ScRe2BC (space group Cmcm); ML-r2SCAN meta-GGA (remark: probably metallic, and in good metals electrons carry most of the heat); minimum lattice thermal conductivity 1.3 W/(m K)
parkerite-type Rh<sub>3</sub>Bi<sub>2</sub>S<sub>2</sub>; ML-r2SCAN meta-GGA (remark: probably metallic, and in good metals electrons carry most of the heat); minimum lattice thermal conductivity 0.51 W/(m K)
orthorhombic Mg<sub>10</sub>Si<sub>3</sub>Ge<sub>3</sub> (space group P222); ML-r2SCAN meta-GGA (remark: probably metallic, and in good metals electrons carry most of the heat); minimum lattice thermal conductivity 1.1 W/(m K)
cubic Sr<sub>2</sub>Ca<sub>2</sub>As (space group Im-3m); ML-r²SCAN+rVV10 (remark: probably metallic, and in good metals electrons carry most of the heat); minimum lattice thermal conductivity 0.39 W/(m K)
orthorhombic SmTaB<sub>4</sub> (space group Pbam); ML-r2SCAN meta-GGA (remark: probably metallic, and in good metals electrons carry most of the heat); minimum lattice thermal conductivity 1.8 W/(m K)
orthorhombic PbCdNiO<sub>4</sub> (space group Imma); ML-r²SCAN+U; minimum lattice thermal conductivity 1.0 W/(m K)
monoclinic Zr<sub>6</sub>C<sub>3</sub>ON<sub>2</sub> (space group C2/m); ML-r2SCAN meta-GGA (remark: probably metallic, and in good metals electrons carry most of the heat); minimum lattice thermal conductivity 1.8 W/(m K)
cubic Ho<sub>3</sub>InC (space group Pm-3m); ML-r2SCAN meta-GGA (remark: probably metallic, and in good metals electrons carry most of the heat); minimum lattice thermal conductivity 0.71 W/(m K)
hexagonal Ra<sub>3</sub>CaTi<sub>2</sub>O<sub>9</sub> (space group P6<sub>3</sub>/mmc); ML-r²SCAN+U; minimum lattice thermal conductivity 1.0 W/(m K)
triclinic NiH<sub>10</sub>As<sub>4</sub>O<sub>16</sub> (space group P-1); ML-r2SCAN meta-GGA; minimum lattice thermal conductivity 1.2 W/(m K)
TiV2Ru3 (space group P4/mmm); ML-r2SCAN meta-GGA (remark: probably metallic, and in good metals electrons carry most of the heat); minimum lattice thermal conductivity 1.3 W/(m K)
BCoSbO6 (space group P42nm); ML-r²SCAN+U; minimum lattice thermal conductivity 2.1 W/(m K)
cubic CaMgZn<sub>4</sub> (space group F-43m); ML-r2SCAN meta-GGA (remark: probably metallic, and in good metals electrons carry most of the heat); minimum lattice thermal conductivity 0.69 W/(m K)
orthorhombic V<sub>4</sub>Mn<sub>3</sub>Ga (space group Pmmm); ML-r2SCAN meta-GGA (remark: probably metallic, and in good metals electrons carry most of the heat); minimum lattice thermal conductivity 1.2 W/(m K)
Ni3IrO6 (space group R3); ML-r²SCAN+U; minimum lattice thermal conductivity 1.5 W/(m K)
Y8CAs3Se4 (space group R-3m); ML-r2SCAN meta-GGA (remark: probably metallic, and in good metals electrons carry most of the heat); minimum lattice thermal conductivity 0.80 W/(m K)
Zr3MoB7 (space group Cmcm); ML-r2SCAN meta-GGA (remark: probably metallic, and in good metals electrons carry most of the heat); minimum lattice thermal conductivity 2.4 W/(m K)
Cl5Ge2 (space group Cmcm); ML-r2SCAN meta-GGA; minimum lattice thermal conductivity 0.34 W/(m K)
tetragonal TbCoN (space group P4<sub>2</sub>/mmc); ML-r2SCAN meta-GGA (remark: probably metallic, and in good metals electrons carry most of the heat); minimum lattice thermal conductivity 1.0 W/(m K)
tetragonal LaZr<sub>3</sub>Ti<sub>6</sub> (space group P4/nmm); ML-r2SCAN meta-GGA (remark: probably metallic, and in good metals electrons carry most of the heat); minimum lattice thermal conductivity 0.69 W/(m K)
orthorhombic Zr<sub>2</sub>Ag<sub>2</sub>Si<sub>3</sub> (space group Cmcm); ML-r2SCAN meta-GGA (remark: probably metallic, and in good metals electrons carry most of the heat); minimum lattice thermal conductivity 1.0 W/(m K)
tetragonal SrCu<sub>4</sub>In<sub>3</sub> (space group P4/mmm); ML-r2SCAN meta-GGA (remark: probably metallic, and in good metals electrons carry most of the heat); minimum lattice thermal conductivity 0.55 W/(m K)
rhombohedral Ce<sub>6</sub>Al<sub>27</sub>Ag<sub>6</sub>Sb<sub>5</sub>Pd<sub>6</sub> (space group R-3m); ML-r2SCAN meta-GGA (remark: probably metallic, and in good metals electrons carry most of the heat); minimum lattice thermal conductivity 0.8 W/(m K)
orthorhombic Y<sub>3</sub>Mg<sub>4</sub>Ga<sub>4</sub> (space group Immm); ML-r2SCAN meta-GGA (remark: probably metallic, and in good metals electrons carry most of the heat); minimum lattice thermal conductivity 0.83 W/(m K)